Estimated by a model fitted to DFT

[ML-estimated r2SCAN+rVV10] R-3m B6As(10-11) on Fd-3m C(110): W_sep = 3.54 J m⁻²
[ML-estimated r2SCAN+rVV10] cubic MgPd(110)/trigonal SrMg2As2(10-11) (remark: this method failed a lab check: work of separation): W_sep = 1.11 J m⁻²
[ML-estimated r2SCAN+rVV10] orthorhombic FeAl3Si2(001)/cubic NiAl(110): W_sep = 2.67 J m⁻²
[ML-estimated r2SCAN+rVV10] interface between TiAl(101) and MgCO3(10−14) (remark: this method failed a lab check: a work of adhesion's change between two substrates): W_sep = 0.68 J m⁻²
[ML-estimated r2SCAN+rVV10] interface between Sr(001) and CaCO3(10−14) (remark: this method failed a lab check: a work of adhesion's change between two substrates): W_sep = 0.54 J m⁻²
[ML-estimated r2SCAN+rVV10] cubic ScPt3(100)/L21 Co2FeAl(100): W_sep = 5.22 J m⁻²
[ML-estimated r2SCAN+rVV10] rhombohedral LaAlO3(10-14)/perovskite GdGaO3(001): W_sep = 3.68 J m⁻²
[ML-estimated r2SCAN+rVV10] hexagonal WB2(0001)/monoclinic ZrTe3(001): W_sep = 1.95 J m⁻²
[ML-estimated r2SCAN+rVV10] hexagonal AlB2(0001)/4H SiC(0001)A (remark: this method failed a lab check: work of separation): W_sep = 3.97 J m⁻²
[ML-estimated r2SCAN+rVV10] chalcopyrite MgGeAs2(001)/sulvanite-type Cu3TaTe4(100): W_sep = 0.68 J m⁻²
[ML-estimated r2SCAN+rVV10] interface between TiAl(101) and Sr-terminated SrVO3(001) (remark: this method has passed no lab check, and failed one on pairs that react): W_sep = 1.02 J m⁻²
[ML-estimated r2SCAN+rVV10] cubic HoTl(100)/α-Th(110): W_sep = 2.39 J m⁻²
[ML-estimated r2SCAN+rVV10] Fm-3m Ca(111) on P6322 BaAl2O4(10-10) (remark: this method failed a lab check: work of separation): W_sep = 1.68 J m⁻²
[ML-estimated r2SCAN+rVV10] tetragonal TaP(103)/cubic LaNi2(100): W_sep = 3.03 J m⁻²
[ML-estimated r2SCAN+rVV10] hexagonal YCu5(10-10)/marcasite-type OsSb2(010) (remark: this method failed a lab check: work of separation): W_sep = 2.06 J m⁻²
[ML-estimated r2SCAN+rVV10] TaN(11-20) [P-62m]/cubic SnTe(100) (remark: this method failed a lab check: work of separation): W_sep = 0.78 J m⁻²
[ML-estimated r2SCAN+rVV10] cubic Ir(100)/cubic AlAs(100) (remark: this method failed a lab check: work of separation): W_sep = 3.76 J m⁻²
[ML-estimated r2SCAN+rVV10] rhombohedral RbSmSe2(10-11)/hexagonal LaSeF(10-10): W_sep = 0.6 J m⁻²
[ML-estimated r2SCAN+rVV10] hexagonal Mg(10-10)/rhombohedral Ba3Nb2O8(01-12) (remark: this method failed a lab check: work of separation): W_sep = 0.68 J m⁻²
[ML-estimated r2SCAN+rVV10] orthorhombic MoP2(111)/trigonal La2O3(0001) (remark: this method failed a lab check: work of separation): W_sep = 1.08 J m⁻²
[ML-estimated r2SCAN+rVV10] I4/mmm TiAl3(101) on R-3m AgInO2(01-12) (remark: this method failed a lab check: work of separation): W_sep = 2.62 J m⁻²
[ML-estimated r2SCAN+rVV10] CsCl-type TbZn(100)/PbFCl-type CaHBr(001) (remark: this method failed a lab check: work of separation): W_sep = 0.5 J m⁻²
[ML-estimated r2SCAN+rVV10] P-62m CaAgAs(10-10) on Fm-3m SrS(100): W_sep = 0.79 J m⁻²
[ML-estimated r2SCAN+rVV10] Pm-3m NbIr3(100) on Cmcm Pd3Te2(010): W_sep = 3.65 J m⁻²
[ML-estimated r2SCAN+rVV10] P63/mmc Cr2AlC(0001) on P-3m1 Ag2BaS2(0001) (remark: this method failed a lab check: work of separation): W_sep = 1.88 J m⁻²
[ML-estimated r2SCAN+rVV10] interface between Al(111) and NbO(110) (remark: this method has passed no lab check, and failed one on pairs that react): W_sep = 2.93 J m⁻²
[ML-estimated r2SCAN+rVV10] L12 VIr3(100)/tetragonal Sr2Nb5O9(001): W_sep = 2.19 J m⁻²
[ML-estimated r2SCAN+rVV10] β-W(110)/tetragonal AgInS2(110) (remark: this method failed a lab check: work of separation): W_sep = 2.8 J m⁻²
[ML-estimated r2SCAN+rVV10] Pnnm RuP2(101) on F-43m AlSb(110): W_sep = 1.56 J m⁻²
[ML-estimated r2SCAN+rVV10] R-3m PtTe(0001) on Cccm SrGa2Te4(010) (remark: this method failed a lab check: work of separation): W_sep = 0.42 J m⁻²
[ML-estimated r2SCAN+rVV10] hexagonal Ti(10-10)/tetragonal Rb2HgO2(101) (remark: this method failed a lab check: work of separation): W_sep = 2.64 J m⁻²
[ML-estimated r2SCAN+rVV10] Pm-3m Ti3InN(110) on Pbcn Mo2C(010): W_sep = 4.91 J m⁻²